Learned estimates of DFT results for materials that may not exist (not calculations)

ML-r²SCAN+rVV10 predicts that monolayer SnS2 on W(110) has an unrelaxed W_sep of 7.60 J/m2. ML-r²SCAN+rVV10 predicts that monolayer InSe supported on Pb(111) has an unrelaxed W_sep of 0.35 J/m2. ML-r²SCAN+rVV10 predicts that monolayer GeS on Bi(0001) has an unrelaxed W_sep of 0.36 J/m2. ML-r²SCAN+rVV10 predicts that monolayer MoSSe (Se side down) on TiC(100) has an unrelaxed W_sep of 0.45 J/m2. ML-r²SCAN+rVV10 gives monolayer WSSe (Se side down) supported on Cu(111) an unrelaxed W_sep of 0.73 J/m2. ML-r²SCAN+rVV10 gives monolayer SnS supported on NiAl(110) an unrelaxed W_sep of 1.08 J/m2. ML-r²SCAN+rVV10 gives monolayer MoSi2N4 supported on Al(100) an unrelaxed W_sep of 0.30 J/m2. ML-r²SCAN+rVV10 predicts that monolayer InSe on Zn(0001) has an unrelaxed W_sep of 0.35 J/m2.